Estimates, from a fitted model

For each compound: ML-estimated band gap [eV]; ML-estimated low-frequency dielectric constant; ML-estimated volume per atom [Å³]; ML-estimated melting point [kelvins]
Ga<sub>0.9</sub>Al<sub>0.1</sub>VO<sub>4</sub>: 3.06, 9.4, 12.53, 1300
Ni<sub>0.98</sub>Si<sub>0.02</sub>Cr<sub>2</sub>O<sub>4</sub>: 2.92, 10.5, 10.16, 2100
ZnSr<sub>2</sub>As<sub>2</sub>: 1.30, 15.0, 27.1, 1500
Li<sub>11</sub>V<sub>4</sub>KO<sub>16</sub>: 3.77, 7.2, 11.32, 1200
Ga<sub>4</sub>Se<sub>5</sub>: 2.16, 10.6, 24.6, 1200
AlRbGe<sub>3</sub>O<sub>8</sub>: 5.41, 7.3, 14.72, 1500
CaP5 (P21/m): 1.34, 13.1, 21.0, 1000
CrZnMg<sub>2</sub>N<sub>4</sub>: 2.04, 11.8, 11.83, 1700
CsCu2Br2.97Rb0.03 (Cmcm): 3.91, 6.4, 29.8, 620
Ba5(Sc7O13)2: 5.02, 18.8, 13.26, 2300
Hf3SO9: 5.79, 14.3, 12.77, 2100
BOsS: 1.32, 15.3, 12.89, 1800
B0.75Ge0.25S: 2.46, 8.6, 16.61, 1000
Tl<sub>4</sub>Ge<sub>4</sub>Bi<sub>2</sub>O<sub>17</sub>: 2.61, 17.6, 14.41, 1200
AgAsF6: 5.04, 5.5, 14.02, 450
In<sub>0.9</sub>Ga<sub>0.1</sub>Sb: 0.24, 17.1, 33.6, 800